Machine-learning estimates, not calculations

| compound | symmetry | system | theory | remark | result |
|---|---|---|---|---|---|
| 4H-silicon carbide | - | silicon-site phosphorus paired with an interstitial iron atom | ML-predicted HSE | - | complex binding energy for neutral defects (isolated defects minus complex) 0.14 eV |
| bixbyite In2O3 | Ia-3 | Nb on In's site next to interstitial O | ML-HSE | - | complex binding energy for Fermi level at the host's own trapped hole's level (isolated defects minus complex) -0.83 eV |
| monoclinic zirconia | P21/c, no. 14 | zirconium-site niobium paired with an interstitial carbon atom | ML-HSE | shallow levels aren't counted | (1-/2-) double acceptor level above the valence band 4.44 eV |
| corundum (alumina) | - | aluminum-site carbon paired with aluminum-site scandium | ML-estimated HSE | shallow levels aren't counted | (1+/0) donor level above the valence band 4.71 eV |